A fitted model's guesses for real and hypothetical materials:

- NiSiCrO6 (C2/c): ML-r2SCAN+U magnetisation 0.029 T
- NaMnGaO4 (P3_121): ML-r2SCAN+U largest atomic moment 2.61 μB
- AgAu6Ga (P4/mmm): ML-r2SCAN highest plasma frequency 7.34 eV
- Zn3InP (C2/m): ML-r2SCAN+rVV10 elastic constant (C33) 88 GPa
- ZrNi5As (P4/mmm): ML-r2SCAN interband ε2 (0.5 eV) 34.6
- Ag3Cd2In3Se8 (P-4): ML-r2SCAN+rVV10 Young's modulus 35.1 GPa
- Al2Ti2RuGeSiO13 (P3): ML-r2SCAN cohesive energy 6.09 eV/atom
- CuAu4Zn6 (P-6m2): ML-r2SCAN daylight through a 10 nm film 25.0 %
- Zn2In4AgAu (Pmm2): ML-r2SCAN reflectance (dip in reflectance) 78.2 %
- ScNb3O9 (Cc): ML-r2SCAN largest harvesting figure 7.84 GPa
- MoPoTe (P63mc): ML-r2SCAN zero point energy 26.3 meV/atom
- C36H28CuN2O2 (P-1): ML-r2SCAN+rVV10 distance to the next valence band of its spin 0.333 eV